Surrogate-model predictions

At the estimated r²SCAN+rVV10 level, Zr(0001) on HfSiO4(100) (zircon structure) (remark: this method failed a lab check: a work of adhesion's change between two substrates) shows a work of separation of 1.73 J/m². According to estimated r²SCAN+rVV10, a film of V8N(100) (P42/mnm) on HfO2(111) (Fm-3m) (remark: this method failed a lab check: work of separation) has a work of separation of 2.38 J/m². According to estimated r²SCAN+rVV10, Fm-3m Pd(111) on P4/mbm YB4(100) has a work of separation of 3.6 J/m². According to estimated r²SCAN+rVV10, Sn(100) on VN(110) (rock salt structure) (remark: this method has passed no lab check, and failed one on pairs that react) has a work of separation of 1.75 J/m². At the estimated r²SCAN+rVV10 level, a film of Ba3SnO(110) (Pm-3m) on V(110) (Im-3m) shows a work of separation of 1.04 J/m². According to estimated r²SCAN+rVV10, a film of Pt(100) (Fm-3m) on SrCuAs(10-10) (P63/mmc) (remark: this method failed a lab check: work of separation) has a work of separation of 2.69 J/m². According to estimated r²SCAN+rVV10, a film of NiS(02-21) (R3m) on SiO2(001) (P41212) (remark: this method failed a lab check: work of separation) has a work of separation of 1.03 J/m². At the estimated r²SCAN+rVV10 level, P42/mnm IrO2(110) on Pm-3m BaNbO3(100) shows a work of separation of 3.27 J/m². According to estimated r²SCAN+rVV10, a film of Ni(110) (Fm-3m) on Ga2AsP(100) (P-4m2) [zincblende (110)] (remark: this method failed a lab check: work of separation) has a work of separation of 2.92 J/m². At the estimated r²SCAN+rVV10 level, a film of TaB(010) (Cmcm) on GeO2(100) (P42/mnm) (remark: this method failed a lab check: work of separation) shows a work of separation of 3.88 J/m². At the estimated r²SCAN+rVV10 level, a film of SrPd2(110) (Fd-3m) on TmIn3(110) (Pm-3m) shows a work of separation of 2.62 J/m². According to estimated r²SCAN+rVV10, a film of LaScO3(100) (Pnma) on KBr(110) (Fm-3m) has a work of separation of 0.51 J/m². According to estimated r²SCAN+rVV10, a film of Cu(111) (Fm-3m) on RuSb2(101) (Pnnm) (remark: this method failed a lab check: work of separation) has a work of separation of 2.28 J/m². According to estimated r²SCAN+rVV10, a film of Be(10-11) (P63/mmc) on Ge(110) (Fd-3m) (remark: this method failed a lab check: work of separation) has a work of separation of 2.04 J/m². According to estimated r²SCAN+rVV10, a film of In(110) (I4/mmm) on Zr(0001) (P63/mmc) has a work of separation of 2.56 J/m². According to estimated r²SCAN+rVV10, a film of TaS2(0001) (P63/mmc) on LiGa(110) (Fd-3m) has a work of separation of 1.24 J/m².